Task: estimate the ML-r²SCAN result for the (012) surface of Zn2WMoN4 in Pmmn.
Answer: surface energy 2.2 J/m²

Task: estimate the ML-HSE06 result for the F<sub>i</sub> defect in CaGeF<sub>6</sub> in Fm-3m (remark: further charges may be stable).
Answer: transition level above valence band (+1/0) 0.8 eV

Task: estimate the ML-r2SCAN+rVV10 with HSE06 band edges result for hexagonal LiPd(10-11) on top of orthorhombic Na<sub>2</sub>PtO<sub>2</sub>(001) (remark: this method failed a lab check).
Answer: electron barrier 1.2 eV

Q: What does ML-r²SCAN give for a (102) slab of K<sub>3</sub>W<sub>2</sub>Si<sub>2</sub>Sn<sub>8</sub> in P-4?
A: The surface energy is 0.5 J/m².